# ML estimates

Formula; Symmetry; Theory; Spectral extent of optical hyperbolicity [eV]
W₄Pd₃OsNbLu; I4̄2m; ML-r2SCAN meta-GGA; 0.000
Ti5Zn4In3Ag5; Pmmm; ML-r2SCAN meta-GGA; 0.000
Ag₄Cu₂Ta₃Te₆Se₃; I4/m; ML-r²SCAN+rVV10; 0.014
SnGa₃S; Pnma; ML-r2SCAN meta-GGA; 0.006
MnSn4Au5; P4/mmm; ML-r2SCAN meta-GGA; 0.000
ZrTa2Bi; P4/nmm; ML-r2SCAN meta-GGA; 0.000
Pt₂Sc₂C; Immm; ML-r2SCAN meta-GGA; 0.016
W₂Pt₃Mo₂Hf₁₂; R3̄m; ML-r2SCAN meta-GGA; 0.000
InPtLa₂C; P4/mmm; ML-r2SCAN meta-GGA; 0.000
ScCaSb; P4/nmm; ML-r²SCAN+rVV10; 0.023
Zn₆MgIr; Pmm2; ML-r2SCAN meta-GGA; 0.000
Co₃ScGe₂; P6/mmm; ML-r2SCAN meta-GGA; 0.000